Estimates, from a fitted model

Columns: ML-estimated electron work function [eV]; ML-estimated highest optical phonon frequency [cm⁻¹]
Fe11Si19 is 4.8 510
Ge0.5Pd0.5O2 is 7.0 780
K0.2Na0.8 is 2.5 160
Te2Se is 5.0 180
Ga2Te2S is 4.8 370
La0.55Tb0.45B6 is 2.9 1200
Cs2Co4As4Bi is 1.8 310
P2S is 5.0 560
Li1.884Cu0.0015Ni0.0369O is 3.8 610
Ge2Cl (I4/mmm, No. 139) is 4.6 280
In0.4Sr0.6MnO3 is 4.9 680
P0.98Te0.02 is 4.6 520
Pt0.05Ti0.95C0.96 is 4.2 660
CuZn2 is 4.4 210
CH6NSiBr3 (Pm-3m) is 4.7 3000
Zn0.15Si0.85 is 4.7 480
Zn1.28Sn0.72N2 is 4.6 680
KClC2S2N2 is 4.8 2000
Mn0.2Ba0.8B5.87 is 3.2 1200
V3P is 4.0 450
GdCo6 (Pm-3m, No. 221) is 4.0 320
CH6NGeI3 is 4.8 2800
Sc2CuO4 is 5.3 670
CaAgO2Br is 5.0 610
SbTeBr is 5.1 190
Ag0.97Ir0.03 is 4.4 170
FeSbSe is 4.7 320
NiO2 (P-3m1, No. 164) is 7.3 650
TaAl0.8928Ni0.0372 is 4.4 460
ZrSc3H6CN is 3.8 1600
Zn2CuBiSe6 is 5.3 240
Zr0.2Sc0.8As0.91 is 4.0 270